ML-r²SCAN gives the (112̄0) facet of trigonal Cu₇CaO₈ (space group P3m1, trigonal) an ionization potential of 5.1 eV.
ML-r²SCAN gives CaZrN2 (space group I41/amd) (at 300 K) an isotopically pure lattice thermal conductivity of 8 W/(m K).
ML-r²SCAN gives monoclinic ordered Al₀.₅Ga₁.₅S₃ (space group Pm, monoclinic) an electronic permittivity by r2SCAN of 5.2.
ML-r²SCAN gives the (012) facet of orthorhombic Al₃Sc₂Y₄Sb₃ (space group Pbam, orthorhombic) a work function of 3.5 eV.